Learned estimates of DFT results for materials that may not exist.

- Ba4P3Br2 (P21/m): ML-r2SCAN+rVV10 estimated energy band gap 0.17 eV